ML estimates for known or invented materials

Formula & Symmetry & Functional & V/N [A^3/atom] \\
\hline
BaRh$_2$Ga & P2$_1$/c, #14 & ML-r²SCAN & 21.8 \\